Compound & Symmetry & Theory & Ratio of bulk modulus to shear modulus \\
\hline
LaPdCuGe2 & I-4m2, tetragonal & ML-r²SCAN & 2.18 \\
Hf3ZnNi6Ge2P7 & P-3m1 & ML-r²SCAN & 2.43 \\
LiTl2US4 & P-1 & ML-r²SCAN & 1.91 \\
GdAl3(BO3)4 & C2/c & ML-r²SCAN & 2.26 \\
GaSb3F18 & P21, monoclinic & ML-r²SCAN+rVV10 & 1.54 \\
HfVPt12Au2 & P4/mcc, tetragonal & ML-r²SCAN & 3.26 \\
Sr4VO6 & R-3c, rhombohedral & ML-r²SCAN+U & 1.85 \\
TaZrVW & F-43m, cubic & ML-r²SCAN & 2.70 \\